Surrogate-model predictions

tetragonal SnO2(110) covered by tetragonal TaTe4(100) was studied in ML-predicted r²SCAN+rVV10 (remark: this method failed a lab check: work of separation), where its work of interfacial separation equals 0.61 J/m2.

Within ML-predicted r²SCAN+rVV10, rhombohedral RbTmO2(10-11) covered by tetragonal Ti5Se4(110) (remark: this method failed a lab check: work of separation) is found to have a work of interfacial separation of 1.05 J/m2.

orthorhombic BeO2H2(001) covered by cubic CoSi2(111) was studied in ML-predicted r²SCAN+rVV10 (remark: this method failed a lab check: work of separation), where its work of interfacial separation equals 0.48 J/m2.

hexagonal ZrNi3(0001) covered by orthorhombic PdGe(101) was studied in ML-predicted r²SCAN+rVV10, where its work of interfacial separation equals 3.41 J/m2.

Within ML-predicted r²SCAN+rVV10, monoclinic HfZrO4(001) [ferroelectric hafnia (100)] covered by cubic KF(100) is found to have a work of interfacial separation of 0.88 J/m2.

orthorhombic Li2PdO2(001) covered by orthorhombic Cu2MgSiS4(010) was studied in ML-predicted r²SCAN+rVV10, where its work of interfacial separation equals 0.4 J/m2.

P42/mnm RuO2(100) on P63/mmc BN(0001) was studied in ML-predicted r²SCAN+rVV10 (remark: this method failed a lab check: work of separation), where its work of interfacial separation equals 0.33 J/m2.

cubic NdPt2(100) covered by cubic LiZn(100) was studied in ML-predicted r²SCAN+rVV10, where its work of interfacial separation equals 2.46 J/m2.

monoclinic MgV2O6(001) covered by W(100) (Im-3m) was studied in ML-predicted r²SCAN+rVV10 (remark: this method failed a lab check: work of separation), where its work of interfacial separation equals 2.84 J/m2.

P63/mmc Zr(0001) on Pm-3m CsPbCl3(100) was studied in ML-predicted r²SCAN+rVV10 (remark: this method failed a lab check: work of separation), where its work of interfacial separation equals 1.98 J/m2.

Within ML-predicted r²SCAN+rVV10, Fd-3m LaNi2(100) on I4/mmm Y2BiO2(101) is found to have a work of interfacial separation of 2.05 J/m2.

tetragonal Sr4As2O(110) covered by trigonal Mg3Sb2(10-11) was studied in ML-predicted r²SCAN+rVV10, where its work of interfacial separation equals 1.07 J/m2.

tetragonal RuIn3(101) covered by hexagonal RhTe(10-10) was studied in ML-predicted r²SCAN+rVV10 (remark: this method failed a lab check: work of separation), where its work of interfacial separation equals 1.92 J/m2.

Within ML-predicted r²SCAN+rVV10, cubic Nb(110) covered by orthorhombic Ru2Si(100) is found to have a work of interfacial separation of 5.52 J/m2.

P-3m1 CaCd2P2(10-11) on P63mc GaN(10-10) was studied in ML-predicted r²SCAN+rVV10, where its work of interfacial separation equals 1.14 J/m2.

Cmc21 MoP2(010) on P42/mnm MoO2(001) was studied in ML-predicted r²SCAN+rVV10, where its work of interfacial separation equals 1.45 J/m2.

orthorhombic V2C(010) covered by cubic Al(111) was studied in ML-predicted r²SCAN+rVV10, where its work of interfacial separation equals 3.51 J/m2.

tetragonal ZrO2(001) covered by rhombohedral NiTiO3(0001) was studied in ML-predicted r²SCAN+rVV10, where its work of interfacial separation equals 1.21 J/m2.

Within ML-predicted r²SCAN+rVV10, Ag(001) on a B-terminated MgB2(10−14) (aluminium diboride type) substrate (remark: this method has passed no lab check, and failed one on pairs that react) is found to have a work of separation (WoS) of 1.79 J/m2.

I4/m Zr5Te4(100) on F-43m BeTe(110) was studied in ML-predicted r²SCAN+rVV10 (remark: this method failed a lab check: work of separation), where its work of interfacial separation equals 0.74 J/m2.

Within ML-predicted r²SCAN+rVV10, Ca(001) on TaSi2(10−11) (C40 structure) (remark: this method has passed no lab check, and failed one on pairs that react) is found to have a work of separation (WoS) of 2.05 J/m2.

Within ML-predicted r²SCAN+rVV10, tetragonal AgAuF4(100) covered by cubic GaP(100) is found to have a work of interfacial separation of 2.7 J/m2.

Within ML-predicted r²SCAN+rVV10, rhombohedral MgPdF6(01-12) covered by orthorhombic Si2N2O(110) is found to have a work of interfacial separation of 1.54 J/m2.

Within ML-predicted r²SCAN+rVV10, tetragonal Ti5Se4(110) covered by TiSi2(010) (Fddd) is found to have a work of interfacial separation of 1.37 J/m2.